Crystal	Symmetry	Functional	Remark	Result
junction between Ga$_{0.1875}$In$_{0.8125}$As and In$_{0.4375}$Al$_{0.5625}$P$_{0.625}$Sb$_{0.375}$ grown on GaSb(001)	-	ML-HSE06 + SOC	this method failed a lab check	conduction-band offset (second layer minus the first layer) 1.00 eV
MgRh$_2$Al$_{10}$	Cmcm, No. 63	ML-r²SCAN	-	plasma frequency 2.91 eV